Output of a DFT surrogate for real and hypothetical materials (not first-principles results):

When tetragonal Al₁₃Fe₂Nb₅ in I4/m is calculated with ML-DFT-r2SCAN, the imaginary dielectric function ε2 (interband only) at 1.5 eV is 27.4.

When monoclinic Au₂GaSr₂ in C2/m is calculated with ML-DFT-r2SCAN, the imaginary dielectric function ε2 (interband only) at 1.5 eV is 18.0.

We ran ML-r2SCAN+rVV10 on monoclinic MnSe₄Te in C2/m and found that its imaginary dielectric function ε2 (interband only) at 1.5 eV is 16.3.

When AlV3Zn2Ga3C3 in P1 is calculated with ML-DFT-r2SCAN, the imaginary dielectric function ε2 (interband only) at 1.5 eV is 24.7.

We ran ML-DFT-r2SCAN on trigonal AuPd₂Sr₆ in P3̄1m and found that its imaginary dielectric function ε2 (interband only) at 1.5 eV is 17.8.

We ran ML-DFT-r2SCAN on monoclinic Cr₃Ir₉Mo₂Pd₄ in P2/m and found that its imaginary dielectric function ε2 (interband only) at 1.5 eV is 49.0.

We ran ML-DFT-r2SCAN on orthorhombic Hf₂MoZr₅ in Pmm2 and found that its imaginary dielectric function ε2 (interband only) at 1.5 eV is 30.1.

When hexagonal Ga₃PtRh₂Ti₃ in P6̄2m is calculated with ML-DFT-r2SCAN, the imaginary dielectric function ε2 (interband only) at 1.5 eV is 33.4.

When Sr2Rh3AgPd4 in P-4m2 is calculated with ML-DFT-r2SCAN, the imaginary dielectric function ε2 (interband only) at 1.5 eV is 25.4.

When cubic Ga₂IrRh in Fm3̄m is calculated with ML-DFT-r2SCAN, the imaginary dielectric function ε2 (interband only) at 1.5 eV is 18.4.

We ran ML-DFT-r2SCAN on La3Ba4Mn in I4/mmm and found that its imaginary dielectric function ε2 (interband only) at 1.5 eV is 21.0.

When orthorhombic GeInPd₂ in Cmcm is calculated with ML-DFT-r2SCAN, the imaginary dielectric function ε2 (interband only) at 1.5 eV is 23.3.

When cubic AlZn₇ in Fm3̄m is calculated with ML-DFT-r2SCAN, the imaginary dielectric function ε2 (interband only) at 1.5 eV is 8.7.

We ran ML-DFT-r2SCAN on hexagonal Hf₃La₁₂Sr₄Ta in P6₃/m and found that its imaginary dielectric function ε2 (interband only) at 1.5 eV is 28.7.

When monoclinic Al₈Pd₅Pt₃Tl₃Y₃ in C2/m is calculated with ML-DFT-r2SCAN, the imaginary dielectric function ε2 (interband only) at 1.5 eV is 22.1.

We ran ML-DFT-r2SCAN on tetragonal GeLaMn₂P in I4mm and found that its imaginary dielectric function ε2 (interband only) at 1.5 eV is 19.0.

We ran ML-DFT-r2SCAN on orthorhombic CoNbTi in Amm2 and found that its imaginary dielectric function ε2 (interband only) at 1.5 eV is 41.4.

When tetragonal Ir₄PdSn₃Ta₄ in P4/mmm is calculated with ML-DFT-r2SCAN, the imaginary dielectric function ε2 (interband only) at 1.5 eV is 20.1.

When hexagonal S₂Sn₂Ta in P6₃/mmc is calculated with ML-r2SCAN+rVV10, the imaginary dielectric function ε2 (interband only) at 1.5 eV is 17.9.

We ran ML-DFT-r2SCAN on Ca3InAl in Cmcm and found that its imaginary dielectric function ε2 (interband only) at 1.5 eV is 17.5.

When tetragonal Bi₅Ca₄O₈ in I4/m is calculated with ML-r2SCAN+rVV10, the imaginary dielectric function ε2 (interband only) at 1.5 eV is 1.43.

When Hf6PdP2 in P-62m is calculated with ML-DFT-r2SCAN, the imaginary dielectric function ε2 (interband only) at 1.5 eV is 28.7.

We ran ML-DFT-r2SCAN on trigonal CNSb₂Zr₄ in P3̄m1 and found that its imaginary dielectric function ε2 (interband only) at 1.5 eV is 24.4.

When hexagonal B₆Cr₂V in P6/mmm is calculated with ML-DFT-r2SCAN, the imaginary dielectric function ε2 (interband only) at 1.5 eV is 27.8.